{"compound": "PaTl3S4", "space_group": "Cmmm", "method": "ML-r2SCAN+U+rVV10 and HSE06", "clamped-ion dielectric permittivity ε(∞)": 7.40}
{"compound": "MgHgTe2", "space_group": "I-42d", "method": "ML-HSE06", "clamped-ion dielectric permittivity ε(∞)": 7.19}
{"compound": "MgCu2GeSe2Te2", "space_group": "C2", "method": "ML-r²SCAN", "ε∞ (r2SCAN)": 11.3}
{"compound": "RbTaW6S14", "space_group": "P-6", "method": "ML-HSE06, on the structure from r2SCAN+rVV10", "optical dielectric constant ε∞ calculated with HSE06": 7.60}
{"compound": "WAgSbO6", "space_group": "P-31c", "method": "ML-HSE06", "clamped-ion dielectric permittivity ε(∞)": 4.38}
{"compound": "CoBaO2", "space_group": "I-42d", "method": "ML-r²SCAN", "clamped-ion dielectric permittivity ε(∞)": 4.87}
{"compound": "ordered Mg4.5Zn1.5Co2O9", "space_group": "P2/c", "method": "ML-HSE06", "clamped-ion dielectric permittivity ε(∞)": 3.96}
{"compound": "BiYO2I2", "space_group": "Pmma", "method": "ML-r²SCAN", "ε∞ (r2SCAN)": 5.27}
{"compound": "CaGeS2", "space_group": "C2/c", "method": "ML-HSE06, on the structure from r2SCAN+rVV10", "optical dielectric constant ε∞ calculated with HSE06": 7.39}
{"compound": "ClBiF6", "space_group": "P1", "method": "ML-r²SCAN", "clamped-ion dielectric permittivity ε(∞)": 2.75}
{"compound": "ErCu3O8Se2F", "space_group": "P1", "method": "ML-HSE06", "clamped-ion dielectric permittivity ε(∞)": 3.63}
{"compound": "SnZnOS", "space_group": "I4/m", "method": "ML-HSE06", "clamped-ion dielectric permittivity ε(∞)": 5.83}